crystal & space group & theory & 44 component of the elastic stiffness tensor in Voigt notation [GPa] \\
\hline
RaHfAs$_{2}$ (radium hafnium arsenide) & #166 & ML-r²SCAN+rVV10 & 52.7 \\